Machine-learning estimates, not calculations

Within surrogate r2SCAN, Si_i with charge +2 in bulk 2H-WS2 is found to have an energy barrier for diffusion (excluding formation) of 1.28 eV.
As on O's site next to F on O's site in ferroelectric orthorhombic HfO2 was studied in ML-HSE06, where its binding energy (positive if they attract) (Fermi level at mid-gap) equals 0.45 eV.
The 1NN complex of the Ca-on-Al substitution with the Sn_Al substitutional defect in α-Al2O3 in R-3c was studied in surrogate HSE06 (remark: shallow levels aren't counted), where its ε(+1/0) − E_V equals 0.66 eV.
The V_Ga-Cu_i complex in wurtzite GaN was studied in estimated HSE06 (remark: shallow levels aren't counted), where its position of the 0/-1 level above the VBM equals 1.47 eV.
Ti substituting for Zn immediately neighbouring substitutional Mg on the Zn site in wurtzite ZnO was studied in estimated HSE06, where its equilibrium binding energy at mid-gap equals 0.03 eV.
Within ML-HSE06, an interstitial oxygen atom adjacent to vanadium on a lattice site in elemental silicon-I is found to have an association energy for neutral pair from neutral constituents (> 0 is attractive) of 0.45 eV.
Within estimated r2SCAN, In on the Si site paired with a Si vacancy in charge state -2 in 4H-SiC is found to have a migration barrier of 3.66 eV.
One Re atom in place of a host Ga atom paired with substitutional F on the O site at nearest-neighbour distance in InGaZnO4 in P2/m (an ordered alloy) was studied in estimated HSE06 (remark: shallow levels aren't counted), where its position of the +3/+2 level above the VBM equals 1.83 eV.
Within ML-predicted r2SCAN, Mn atom at an interstitial site, q = +2 in C (diamond-cubic) is found to have a migration enthalpy of 2.13 eV.
Within estimated HSE06, N on O's site next to interstitial Na in monoclinic ZrO2 (remark: shallow levels aren't counted) is found to have a +5/+3 thermodynamic level below the CBM of 3.74 eV.
Within estimated DFT-HSE06, a complex of a scandium substitutional on titanium and vanadium in an interstitial position in anatase (O2Ti) (remark: shallow levels aren't counted) is found to have a transition level above valence band (+2/+1) of 2.71 eV.
Within ML-estimated HSE06, P on Si's site next to interstitial Mn in beta-Si3N4 is found to have a binding energy (attraction positive) for P_Si(-3) + Mn_i(0) → P_Si–Mn_i(-3) of 1.94 eV.
Within surrogate HSE06, the Si_O-Ti_Ge pair in α-quartz GeO2 in P3121 is found to have a complex binding energy for total charge +1 of 0.8 eV.
Within ML-predicted HSE06, Ta in interstitial configuration in charge state +2 in GaSb in F-43m (zinc-blende) is found to have a migration barrier of 1.58 eV.
Interstitial H with charge +1 in SiO2 in P3221 (α-quartz) was studied in ML-estimated HSE06, where its migration barrier equals 0.49 eV.
A complex of O replacing a N atom and Ta at a B site in cubic BN was studied in estimated HSE06 (remark: shallow levels aren't counted), where its distance of the +3/+2 level below the conduction band equals 3.78 eV.
Within ML-HSE06, the Mg_Sn-H_i complex in rutile SnO2 is found to have a pair binding energy for a Fermi level at the conduction band's bottom of 1.41 eV.
The nearest-neighbour configuration of an empty Al lattice site and C occupying one O site in rhombohedral LaAlO3 was studied in ML-predicted HSE06, where its binding energy of the neutral pair equals 7.98 eV.
The nearest-neighbour configuration of the Mg_Al substitutional defect and the Ag-on-Al substitution in wurtzite AlN was studied in ML-HSE06, where its neutral binding energy equals 0.43 eV.